Na6CuO4 (space group P-1, triclinic) was studied in ML-r2SCAN+U shifted to the HSE06 gap, where its direct absorption onset at α = 1 μm⁻¹ equals 2.9 eV.
Within ML-r²SCAN, Sc5Cu2Si4Ir (space group C2/m, monoclinic) is found to have a second-order elastic constant C66 of 87 GPa.
Within ML-r²SCAN, Sr4MnAgP2 (space group Pm, monoclinic) is found to have a ρ of 4.1 g/cc.
Within ML-r²SCAN, BaCoSb (space group Cmce) is found to have a Poisson ratio (ν) of 0.27.
CaB2Se4 (space group Cc, monoclinic) was studied in ML-r²SCAN, where its predicted smallest valence-to-conduction band separation at the same k-point equals 2.6 eV.
Na7Mo3O13 (space group P-1, triclinic) was studied in ML-r2SCAN+U, where its tensile modulus equals 50 GPa.
Within ML-r2SCAN+rVV10, C2H8MnMoN2O4 (space group P21/c, monoclinic) is found to have a separation between the lowest conduction band and the next one of the same spin of 0.0 eV.
Within ML-r²SCAN, melt-quenched amorphous MoFeCu (atomic ratio Mo:Fe:Cu = 54:27:19) (remark: a learned potential made the glass) is found to have an average bond length of 2.74 Å.
VFe6Au (space group R-3, rhombohedral) was studied in ML-r²SCAN, where its cohesive energy equals 4.5 eV/atom.
orthorhombic LiInS2 was studied in ML-r2SCAN + spin-orbit coupling, where its band gap E_g including spin-orbit coupling (r2SCAN) equals 2.8 eV.
Within ML-r²SCAN, PdMgAuAl (space group F-43m) is found to have a spin-orbit-corrected formation energy per atom of -0.7 eV/atom.
Within ML-r²SCAN, Hf2TaSb3O11 (space group P-1, triclinic) is found to have a second-order elastic constant C33 of 167 GPa.
Ru2Rh3Sn4 (space group F-43m, cubic) was studied in ML-r²SCAN, where its localized surface plasmon resonance quality factor −ε_1/ε_2 at 633 nm equals 0.1.
Hf6CoSn2 (space group P-62m, hexagonal) was studied in ML-r²SCAN, where its rms band velocity at the Fermi level equals 4.0 ×10⁵ m/s.
Within ML-r2SCAN+rVV10 shifted to the HSE06 gap, RuOI2 (space group Immm) is found to have a predicted absorption onset relative to the band gap of 0.15 eV.
Within ML-r2SCAN+rVV10, KBa2PaS5 (space group Immm, orthorhombic) is found to have a bandgap calculated with spin–orbit coupling (SOC) of 1.6 eV.
MnIr2Ga8 (space group Immm, orthorhombic) was studied in ML-r²SCAN, where its largest spin magnetic moment in an atom-centered sphere equals 2.9 μB.
Ba4Se3S (space group R-3m, rhombohedral) was studied in ML-HSE, where its optical reflectivity at photon energies below E_g equals 0.13.
AlGa3N4 (space group P-43m) was studied in ML-r²SCAN, where its electron–LO-phonon coupling constant α_e equals 0.5.
K3PdO2 (space group Pnnm) was studied in ML-r2SCAN+rVV10, where its hole effective mass along c equals 15 m₀.
HfMoN2 (space group R-3m, rhombohedral) was studied in ML-r2SCAN+rVV10, where its cohesive energy equals 6.7 eV/atom.
Within ML-r2SCAN+rVV10, layered LiNbO2(0001) with a β-W(110) overlayer is found to have an interface dipole (ID) of 3.3 eV.
Sc2Mg2Zn (space group I4/mmm) was studied in ML-r²SCAN, where its second-order elastic constant C66 equals 39 GPa.
Within ML-r2SCAN+rVV10, CaY2F12 (space group P-1, triclinic) is found to have a tensile modulus of 33 GPa.
RbErSiS4 (space group P-62m, hexagonal) was studied in ML-r2SCAN+rVV10 and r2SCAN, where its electron–LO-phonon coupling constant α_e equals 3.3.
Within ML-r²SCAN, Ni5PtAl4 (space group P4/mmm, tetragonal) is found to have an energy of the lowest plasmon mode of 18 eV.
Within ML-r²SCAN, HfVOsP (space group P-6m2) is found to have a Poisson ratio (ν) of 0.30.
fcc Au(111) with a cubic NiAl(111) overlayer was studied in ML-r2SCAN+rVV10, where its shortest nearest-neighbor distance across the interface equals 2.5 Å.
Within ML-r2SCAN, against HSE06's band edges, bismuth incorporated on the nitrogen sublattice in sinoite (Si2ON2) is found to have a distance of the deepest charge transition level from the closer band edge of 2.2 eV.
Within ML-r2SCAN with HSE06's shift, glassy Sn22.6In5.6W4.6O67.3 (remark: a learned potential made the glass; this method failed a lab check) is found to have a n (λ = 633 nm) of 2.07.
Within ML-r2SCAN+rVV10, Zr2Co2SnTe (space group R3m, rhombohedral) is found to have a highest longitudinal-optic mode frequency at the Brillouin zone centre of 290 1/cm.
SrCa5O6 (space group C2/m) was studied in ML-r²SCAN, where its vibrational frequency with the highest IR intensity equals 253 1/cm.